{"compound": "TlCr3S5", "space_group": "C2/m", "method": "ML-HSE", "predicted band gap [eV]": 1.71}